Task: estimate the ML-r2SCAN+rVV10 with HSE06 band edges result for orthorhombic TiB (001) on monoclinic GdNbO4 (110), lattice match 3 (remark: this method failed a lab check; 4f levels left out).
Answer: electron barrier 0.81 eV

Task: estimate the ML-r2SCAN+rVV10 with HSE06 band edges result for P63/mmc Ru(0001) on I-42d CuBSe2(110) (remark: this method failed a lab check).
Answer: electron barrier 1.29 eV

Task: estimate the ML-r2SCAN+rVV10 with HSE06 band edges result for orthorhombic Hf3AlN (021) on monoclinic Bi2Ti4O11 (100) (remark: this method failed a lab check).
Answer: electron barrier 0.33 eV

Task: estimate the ML-r2SCAN+rVV10 with HSE06 band edges result for cubic TbZn (100) on tetragonal PdSe (001) (remark: this method failed a lab check; 4f levels left out).
Answer: electron barrier 0.06 eV

Q: What does ML-r2SCAN+rVV10 with HSE06 band edges give for orthorhombic CrB (021) on orthorhombic Nd2S3 (100) (remark: this method failed a lab check; 4f levels left out)?
A: The electron barrier is -0.33 eV.

Task: estimate the ML-r2SCAN+rVV10 with HSE06 band edges result for trigonal SiTe2 (01-11) on cubic SrTe (100) (remark: this method failed a lab check).
Answer: electron barrier 1.96 eV

Q: What does ML-r2SCAN+rVV10 with HSE06 band edges give for cubic MgAu (110) on SbF3 (10-11) [R-3c] (remark: this method failed a lab check)?
A: The electron barrier is 1.33 eV.

Task: estimate the ML-r2SCAN+rVV10 with HSE06 band edges result for R-3m PdCoO2(01-12) on I4/mmm Bi2O2Se(112) (remark: this method failed a lab check).
Answer: electron barrier -0.10 eV

Task: estimate the ML-r2SCAN+rVV10 with HSE06 band edges result for orthorhombic Hf3AlN (001) on cubic C (111) (remark: this method failed a lab check).
Answer: electron barrier 4.16 eV

Task: estimate the ML-r2SCAN+rVV10 with HSE06 band edges result for hexagonal C (0001) on orthorhombic BiTaO4 (010) (remark: this method failed a lab check).
Answer: electron barrier 2.94 eV

Task: estimate the ML-r2SCAN+rVV10 with HSE06 band edges result for P6422 TaSi2(10-10) on Pnma SrTa2O6(100) (remark: this method failed a lab check).
Answer: electron barrier 0.21 eV

Task: estimate the ML-r2SCAN+rVV10 with HSE06 band edges result for hexagonal Tl (0001) on cubic Bi12SiO20 (110) (remark: this method failed a lab check).
Answer: electron barrier 0.90 eV